These calculated values have been blurred a little, so none is exact

| Formula | Symmetry | Case | Theory | Remark | E_mig along [0 0 1] [eV] |
|---|---|---|---|---|---|
| polar orthorhombic hafnium oxide | No. 29 | Al hopping between interstitial positions, q=+3 | approximate HSE06 | 1 of the search's elastic bands or relaxations gave no result, which could hide a lower path | 2.72 |